Neural-network predictions for materials that may not exist.

bismuth oxysulfide (021) deposited on bismuth telluride (0001); ML-r2SCAN+rVV10 (remark: this method failed a lab check); W_sep: 0.30 J/m²
CaGeN2(001) deposited on lead fluorobromide (001); ML-r2SCAN+rVV10 (remark: this method failed a lab check); W_sep: 0.70 J/m²
PtSn(10-11) deposited on bismuth oxyselenide (101); ML-r2SCAN+rVV10 (remark: this method failed a lab check); W_sep: 1.12 J/m²
Cu3Al(100) deposited on niobium dioxide (101) (P4_2/mnm), lattice match 4; ML-r2SCAN+rVV10 (remark: this method failed a lab check); W_sep: 1.73 J/m²
Ia-3 Gd2O3(110) on Amm2 BaTiO3(100); ML-r2SCAN+rVV10 (remark: this method failed a lab check); W_sep: 2.15 J/m²
strontium hafnate (010) deposited on hafnium diboride (10-11); ML-r2SCAN+rVV10 (remark: this method failed a lab check); W_sep: 1.92 J/m²
copper(110) deposited on TiRu(110); ML-r2SCAN+rVV10 (remark: this method failed a lab check); W_sep: 3.76 J/m²
Fd-3m LaMg2(110) on Pm-3m Fe4N(100); ML-r2SCAN+rVV10 (remark: this method failed a lab check); W_sep: 2.87 J/m²